Estimates from a network trained on simulations for possibly hypothetical materials (not simulated directly).

ML-r2SCAN gives the (010) facet of ScZr$_{2}$N$_{2}$ (Immm, #71) an adsorption energy of H by r2SCAN of -0.92 eV.